Surrogate-model predictions

Compound  Method  Remark  Work of separation [J/m²]
film of cubic Pt(110) on tetragonal TiAl3(112)  ML-predicted r²SCAN+rVV10  -  4.83
P63/mmc Tc(0001) on P-3m1 HfS2(0001)  ML-predicted r²SCAN+rVV10  this method failed a lab check: work of separation  1.51
film of orthorhombic Cu3Al(021) on cubic NdS(100)  ML-predicted r²SCAN+rVV10  -  1.74
film of tetragonal Sn(101) on TiO2(110) (P4_2/mnm)  ML-predicted r²SCAN+rVV10  this method failed a lab check: work of separation  0.71
ruthenium diboride-type OsB2(110)/Mg(0001) interface  ML-predicted r²SCAN+rVV10  this method has passed no lab check, and failed one on pairs that react  2.48
film of hexagonal Hf(10-11) on orthorhombic Pd3S(001)  ML-predicted r²SCAN+rVV10  -  4.27
film of hexagonal Os(10-10) on orthorhombic LaInO3(100)  ML-predicted r²SCAN+rVV10  this method failed a lab check: work of separation  2.51
P63/mmc Nb4AlC3(0001) on Fd-3m PrPt2(110)  ML-predicted r²SCAN+rVV10  -  3.91